Machine-learned estimates follow: all values approximate what the named method would give, and none is a calculation or measurement. Some random noise has been added.

The ML-predicted r2SCAN value of the impurity-modified work of separation for Co (0001) on Li₃PO₄ (110) with 2.6e14 boron atoms per square centimetre between them (remark: not checked against measurements) is 0.86 J/m^2.
ML-predicted HSE06 | the vacancy-centred BiB2V cluster in α-Ge | total binding energy (fully separated minus clustered, neutral charge states throughout) | 2.09 eV
For a layer of Au (111) on a substrate of Nb₂O₅ (111) with 11.9 sulfur atoms per square nanometre sandwiched between them (remark: not checked against measurements), ML-predicted r2SCAN gives the relaxed separation energy per unit area as 0.0 J/m^2.
Applied to a film of Au (111) on HfN (110) with magnesium at 0.20 monolayer coverage at the interface (remark: not checked against measurements), ML-predicted r2SCAN gives the relaxed work of separation (impurity left on the energetically preferred surface) as about 2.6 J/m^2.
The ML-predicted HSE06 value of the binding energy (positive if they attract) (between neutral defects) for a tin–niobium defect pair (Sn_Ga–Nb_i) in CuAu-I ordered GaInAs2 (#115, an ordered alloy) is 0.1 eV.
If you need the binding energy of the complex for neutral defects (positive means attraction) for a substitutional Ba dopant paired with Au in an interstitial position (Ba_Ge–Au_i) in Ge, ML-predicted HSE06 gives 1.8 eV.
The predicted binding energy Eb (neutral pair from neutral constituents, > 0 is attractive) for Hf in an interstitial position paired with Li in an interstitial position in ZB InP, using ML-predicted HSE06, is about 0.4 eV.
